{"compound": "gallium zirconium oxide (Ga2ZrO3)", "space_group": "P2_1/c", "system": "(Zr_Ga + Ga_Zr) defect complex, charge: 0", "method": "ML-DFT (r2SCAN)", "energy required to interchange two atoms on nearby lattice sites [eV]": 2.70}
{"compound": "Ca3OSb2", "space_group": "Cmcm", "system": "(Sb_Ca + Ca_Sb) defect complex, charge: 0", "method": "ML-r2SCAN+U", "energy required to interchange two atoms on nearby lattice sites [eV]": 4.31}
{"compound": "Mg-Zr-Sc-Zn compound Mg3Zr8Sc4Zn6", "space_group": "Fmm2", "system": "(Mg_Sc + Sc_Mg) defect complex, charge: 0", "method": "ML-DFT (r2SCAN)", "energy required to interchange two atoms on nearby lattice sites [eV]": 0.05}
{"compound": "Al3AsCa3O14Si2", "space_group": "P321", "system": "(Al_Si + Si_Al) defect complex, charge: 0", "method": "ML-DFT (r2SCAN)", "energy required to interchange two atoms on nearby lattice sites [eV]": 1.10}
{"compound": "Mg2AlAgPSe3", "space_group": "P21", "system": "Ag and Al on each other's sites, charge: 0", "method": "ML-r2SCAN+rVV10", "energy required to interchange two atoms on nearby lattice sites [eV]": 0.96}
{"compound": "Y-Rh-Sn compound YRh4Sn6", "space_group": "I-42m", "system": "(Y_Rh + Rh_Y) defect complex, charge: 0", "method": "ML-DFT (r2SCAN)", "energy required to interchange two atoms on nearby lattice sites [eV]": 3.14}
{"compound": "lanthanum gallium germanide (La3Ga2Ge2)", "space_group": "C2/m", "system": "(Ga_Ge + Ge_Ga) defect complex, charge: 0", "method": "ML-DFT (r2SCAN)", "energy required to interchange two atoms on nearby lattice sites [eV]": 0.20}
{"compound": "Fe17GdGe7O34", "space_group": "Pnma", "system": "(Fe_Ge + Ge_Fe) defect complex, charge: 0", "method": "ML-r2SCAN+U", "energy required to interchange two atoms on nearby lattice sites [eV]": 0.77}